# Approximate values from a learned model for possibly hypothetical materials (not first-principles results)

La₃VInGe₉Rh₈ [Pmc2₁] by ML-DFT (r2SCAN) -> R(633 nm) 50 %
Ca₂Ti₂Cu₅As₆ [C222₁] by ML-DFT (r2SCAN) -> R(633 nm) 45 %
NiSe [R3m] by ML-DFT (r2SCAN) -> R(633 nm) 59 %
Sr₈Ca₇YIn₁₆Pd₃₂ [Pnma] by ML-DFT (r2SCAN) -> R(633 nm) 59 %